Surrogate-model predictions

## VTc(100) [Pm-3m] covered by Pt2Si(100) [I4/mmm]
ML-estimated r2SCAN+rVV10 results
W_sep: 4.3 J/m^2

## TiPtGe(100) [F-43m] covered by MoTe2(0001) [P6_3/mmc]
ML-estimated r2SCAN+rVV10 results
W_sep: 0.82 J/m^2

## Pm-3m TmAu(111) on P63/mmc Ti2InN(0001)
ML-estimated r2SCAN+rVV10 results
W_sep: 3.07 J/m^2

## TaRu(110) [P4/mmm] covered by CaTi2O4(001) [Cmcm]
ML-estimated r2SCAN+rVV10 results
W_sep: 2.68 J/m^2

## Ba3MgNb2O9(10-12) [P-3m1] covered by Fe3Si(110) [Fm-3m]
ML-estimated r2SCAN+rVV10 results
remark: this method failed a lab check: work of separation
W_sep: 1.45 J/m^2

## Ir(001) in contact with ZrC(110)
ML-estimated r2SCAN+rVV10 results
remark: this method has passed no lab check, and failed one on pairs that react
W_sep: 5.42 J/m^2

## Zr(0001) [P6_3/mmc] covered by PtCoO2(0001) [R-3m]
ML-estimated r2SCAN+rVV10 results
W_sep: 7.05 J/m^2

## Fm-3m CoSi2(111) on P63/mmc Ta4AlC3(0001)
ML-estimated r2SCAN+rVV10 results
W_sep: 4.38 J/m^2

## P63/mmc Ru(0001) on I4/mmm Sr4P2O(101)
ML-estimated r2SCAN+rVV10 results
remark: this method failed a lab check: work of separation
W_sep: 2.05 J/m^2

## CaF2(110) [Fm-3m] covered by TiSi2(010) [Cmcm]
ML-estimated r2SCAN+rVV10 results
remark: this method failed a lab check: work of separation
W_sep: 0.86 J/m^2

## MgAg(110) [Pm-3m] covered by TaSi2(10-11) [P6_422]
ML-estimated r2SCAN+rVV10 results
W_sep: 2.26 J/m^2

## Xe(110) [Fm-3m] covered by Ag(111) [Fm-3m]
ML-estimated r2SCAN+rVV10 results
remark: this method failed a lab check: work of separation
W_sep: 0.21 J/m^2

## P21212 Pd7Se4(010) on P63/mmc Li3As(10-11)
ML-estimated r2SCAN+rVV10 results
remark: this method failed a lab check: work of separation
W_sep: 1.81 J/m^2

## Co2B(101) [I4/mcm] covered by CuAl(001) [C2/m]
ML-estimated r2SCAN+rVV10 results
W_sep: 3.91 J/m^2

## P6222 TaGe2(10-10) on Fm-3m CaS(100)
ML-estimated r2SCAN+rVV10 results
remark: this method failed a lab check: work of separation
W_sep: 1.27 J/m^2

## P63/mmc Tm(0001) on Pa-3 PdSb2(110)
ML-estimated r2SCAN+rVV10 results
W_sep: 3.11 J/m^2